Rough figures, taken from calculations and perturbed at random.

The shift in the Schottky barrier for electrons for sample 3 of the contact of amorphous Co₀.₅₀Si₀.₅₀ on silicon with Si replaced by B at plane 2, site 1 (4 Si neighbours), according to approximate HSE06 with spin–orbit coupling, is 0.4 eV.
The approximate HSE result for the pair binding energy (energy released on pairing) for neutral pair from neutral constituents of a substitutional nitrogen impurity at the arsenic site complexed with a substitutional carbon impurity at the arsenic site (N(As)–C(As)) in GaAs (gallium arsenide) is -0.17 eV.
Note that the approximate dielectric-dependent hybrid with spin–orbit coupling band offset VBM(first layer) − VBM(second layer) for the interface of β-Al₁.₅In₀.₂₅Ga₀.₂₅O₃ with β-Ga₁.₅Al₀.₅O₃ on β-Al₁.₅In₀.₂₅Ga₀.₂₅O₃(2̄01) (remark: this method failed a lab check: barrier for holes) is about -0.2 eV.
Property: pair binding energy (energy released on pairing) for (Hf(La)–V(La))× from Hf(La)• + V(La)′; system: Hf on La's site next to a vacancy of La in hexagonal La2O3 (P-3m1) (remark: the host may rearrange around v_La(-1)); approximate HSE value: 1.29 eV.
[approximate HSE06 with spin–orbit coupling] The band offset CBM(second layer) − CBM(first layer) for the interface of In₀.₀₆₂₅Al₀.₈₇₅Ga₀.₀₆₂₅As with Ga₀.₆₈₇₅In₀.₃₁₂₅P on GaAs(001) is 0.22 eV.
System: a native oxygen interstitial complexed with a substitutional fluorine impurity at the oxygen site (Oᵢ–F(O)) in alpha-alumina (remark: the host may rearrange around F_O–O_i(+2); the host may rearrange around F_O–O_i(+1)); functional: approximate HSE; (1+/2+) CTL below the CBM: about 7.54 eV.
The table lists the approximate HSE06 (Ansatz, unrelaxed) shift in the Schottky barrier for electrons for sample 3 of the contact of amorphous Zr₀.₅₀Si₀.₅₀ on silicon with Si replaced by Ga at plane 3, site 1 (4 Si neighbours) as 0.74 eV.
Result for As in place of Ge or Si at the interface of Si0.75Ge0.25 on Si(001) (1.69×10¹⁴ per cm²) (remark: the alloy is an ordered stand-in), approximate HSE level, partition energy ΔE_part (Si₀.₇₅Ge₀.₂₅ − Si): about -0.03 eV.
As for the monoclinic As₂Te₃ (201)/tetragonal CuGaTe₂ (110) interface, the band offset VBM(film) − VBM(substrate) with approximate r2SCAN+rVV10 with HSE06 band edges comes out at about -0.90 eV.
[approximate r²SCAN] The migration barrier ΔEm in all three dimensions (upper limit) for tantalum diffusing interstitially in hexagonal lanthanum oxide (No. 164, q = +5) is 2.8 eV.
